Machine-learning estimates, not calculations

TaC(100)/Ni2Si(100) by ML-estimated r2SCAN+rVV10 -> work of separation 3.57 J/m²